ML estimates for possibly hypothetical materials

Mn3Ni3C (space group Fd-3m) by ML-DFT (PBEsol) → room-temperature resistivity 106 μΩ-cm
K<sub>0.5</sub>Na<sub>0.5</sub>Ta<sub>0.5</sub>Nb<sub>0.5</sub>O<sub>3</sub>/La<sub>0.5</sub>Bi<sub>0.5</sub>ScO<sub>3</sub> heterojunction grown on SrTiO<sub>3</sub>(001) by an ML model of a dielectric-dependent hybrid + SOC (remark: this method failed a lab check) → conduction band offset (La<sub>0.5</sub>Bi<sub>0.5</sub>ScO<sub>3</sub> relative to K<sub>0.5</sub>Na<sub>0.5</sub>Ta<sub>0.5</sub>Nb<sub>0.5</sub>O<sub>3</sub>) 1.3 eV
Hf<sub>2</sub>S<sub>3</sub>Se (space group C2/m, #12), Se-on-S antisite defect, optimal growth conditions for forming the defect by ML-r2SCAN+rVV10 with HSE06 band edges (remark: further charges may be stable) → ΔH<sub>f</sub> (E<sub>F</sub> = E<sub>VBM</sub> + E<sub>g</sub>/2) 0.1 eV
LiBr (space group P-1) by ML-r2SCAN+rVV10 (remark: without LO-TO splitting) → highest Γ-point phonon frequency 318 cm^-1
BaCaTe<sub>2</sub> (space group R-3m, #166) by ML-HSE06 hybrid DFT → predicted band gap E<sub>g</sub> 2.1 eV
C2/m As2Te3(001) on P-3m1 La2O2Se(0001) by ML-r2SCAN+rVV10 with HSE06 band edges → valence band offset (As<sub>2</sub>Te<sub>3</sub> relative to La<sub>2</sub>O<sub>2</sub>Se) 0.4 eV
C<sub>6</sub>H<sub>13</sub>Cl<sub>2</sub>PO (space group P-1, #2) by ML-r2SCAN+rVV10 → effective mass (holes) 11 m0
R-3m Ba3V2O8(01-12) on P63/mmc BN(0001) by ML-r2SCAN+rVV10 with HSE06 band edges → valence band offset (Ba<sub>3</sub>V<sub>2</sub>O<sub>8</sub> relative to BN) -0.7 eV
Au<sub>2</sub>InSr<sub>2</sub> (space group C2/c, #15) by ML-r2SCAN meta-GGA → predicted band gap E<sub>g</sub> 0.0 eV
Co<sub>66</sub>Nb<sub>27</sub>B<sub>7</sub> metallic glass by ML-r2SCAN meta-GGA (remark: a learned potential made the glass) → mass per unit volume 8.7 g/cm3
(10-1)-oriented F<sub>2</sub>O<sub>2</sub>Sn<sub>2</sub> surface (space group P2<sub>1</sub>/c, #14), from the bulk band edges by ML-HSE06 hybrid DFT → ionization potential 6.5 eV
In<sub>0.5</sub>Ga<sub>0.5</sub>As<sub>0.625</sub>Sb<sub>0.375</sub>/InAlP (In fraction 0.8125) heterojunction grown on InP(110) by ML-HSE06 + SOC (remark: this method failed a lab check) → valence band offset (In<sub>0.5</sub>Ga<sub>0.5</sub>As<sub>0.625</sub>Sb<sub>0.375</sub> relative to In<sub>0.8125</sub>Al<sub>0.1875</sub>P) 1.0 eV